| compound | symmetry | theory | result |
|---|---|---|---|
| Ca2GaLu3NbPS14 | P-1, no. 2 | ML-HSE06 | electronic permittivity 5.70 |
| pyrochlore Lu2Mn2O7 | - | ML-r2SCAN+U and HSE06 | electronic permittivity 6.08 |
| Ga2SeTe2 | Cc, no. 9 | ML-r2SCAN and r2SCAN+rVV10 | electronic permittivity 8.5 |
| Be10BrNO7 | Cm, no. 8 | ML-r2SCAN | electronic permittivity by r2SCAN 3.37 |